RbCl(100) on a CsICl2(12-32) substrate by ML-r2SCAN+rVV10 with HSE06 band edges -> valence band lineup (RbCl measured from CsICl2) -0.54 eV
F-43m ZnS(111)A on P63/mmc MoTe2(0001) by ML-r2SCAN+rVV10 with HSE06 band edges -> valence band lineup (ZnS measured from MoTe2) -0.37 eV
Pmn21 Ag3PS4(010) on P-3m1 Ag2BaS2(0001) by ML-r2SCAN+rVV10 with HSE06 band edges -> valence band lineup (Ag3PS4 measured from Ag2BaS2) -0.18 eV
GaP(110) on a KLaTe2(10-11) substrate by ML-r2SCAN+rVV10 with HSE06 band edges -> valence band lineup (GaP measured from KLaTe2) -0.08 eV
hexagonal CdSe(11-20) on a SrTiO3(110) substrate by ML-r2SCAN+rVV10 with HSE06 band edges -> valence band lineup (CdSe measured from SrTiO3) 1.53 eV
cubic C(111) on a CuGaS2(110) substrate by ML-r2SCAN+rVV10 with HSE06 band edges -> valence band lineup (C measured from CuGaS2) -0.13 eV
LaOF(001) on a Si(100) substrate, fit 2 by ML-r2SCAN+rVV10 with HSE06 band edges -> valence band lineup (LaOF measured from Si) -3.29 eV
R-3m B(11-20) on P63/mmc WS2(0001) by ML-r2SCAN+rVV10 with HSE06 band edges -> valence band lineup (B measured from WS2) 1.07 eV
MgAl2O4(110) on a Ba2TiO4(10-1) substrate by ML-r2SCAN+rVV10 with HSE06 band edges -> valence band lineup (MgAl2O4 measured from Ba2TiO4) -0.44 eV
Cmcm Sr2Ta2O7(010) on Fm-3m Li3Sb(110) by ML-r2SCAN+rVV10 with HSE06 band edges -> valence band lineup (Sr2Ta2O7 measured from Li3Sb) -4.27 eV
InSe(0001) [P63/mmc] on an OsAl2(101) substrate by ML-r2SCAN+rVV10 with HSE06 band edges -> valence band lineup (InSe measured from OsAl2) -0.71 eV
NaF(100) on a CuGaS2(101) substrate, fit 2 by ML-r2SCAN+rVV10 with HSE06 band edges -> valence band lineup (NaF measured from CuGaS2) -3.74 eV
TiS2(0001) on a LiBr(100) substrate by ML-r2SCAN+rVV10 with HSE06 band edges -> valence band lineup (TiS2 measured from LiBr) 0.88 eV
cubic ZrO2(111) on a LaCuO2(01-12) substrate by ML-r2SCAN+rVV10 with HSE06 band edges -> valence band lineup (ZrO2 measured from LaCuO2) -1.43 eV
BaF2(111) on a Ga2AsP(100) [zincblende (110)] substrate by ML-r2SCAN+rVV10 with HSE06 band edges -> valence band lineup (BaF2 measured from Ga2AsP) -5.58 eV
La2Hf2O7(110) on a PrOCl(001) substrate by ML-r2SCAN+rVV10 with HSE06 band edges (remark: 4f levels left out) -> valence band lineup (La2Hf2O7 measured from PrOCl) 0.94 eV
Cu2HgSiS4(010) on a Gd3NbO7(100) substrate by ML-r2SCAN+rVV10 with HSE06 band edges (remark: 4f levels left out) -> valence band lineup (Cu2HgSiS4 measured from Gd3NbO7) 1.68 eV
AgCuS(010) on a PbTe(100) substrate by ML-r2SCAN+rVV10 with HSE06 band edges -> valence band lineup (AgCuS measured from PbTe) -0.44 eV
Pnma BaCl2(100) on Fd-3m Si(100), fit 3 by ML-r2SCAN+rVV10 with HSE06 band edges -> valence band lineup (BaCl2 measured from Si) -3.75 eV
F-43m CuI(110) on Pbam PbZrO3(001) by ML-r2SCAN+rVV10 with HSE06 band edges -> valence band lineup (CuI measured from PbZrO3) 1.53 eV
P42/mnm ZnF2(100) on F-43m ScPtSb(110) by ML-r2SCAN+rVV10 with HSE06 band edges -> valence band lineup (ZnF2 measured from ScPtSb) -5.22 eV
GeSe(100) on a TbNiSb(110) substrate by ML-r2SCAN+rVV10 with HSE06 band edges (remark: 4f levels left out) -> valence band lineup (GeSe measured from TbNiSb) -0.62 eV
ZnGeO3(0001) on an InGaP2(001) [zincblende (100)] substrate by ML-r2SCAN+rVV10 with HSE06 band edges -> valence band lineup (ZnGeO3 measured from InGaP2) -2.78 eV
KPrS2(10-11) on a BaCu2Se2(100) substrate by ML-r2SCAN+rVV10 with HSE06 band edges (remark: 4f levels left out) -> valence band lineup (KPrS2 measured from BaCu2Se2) -1.46 eV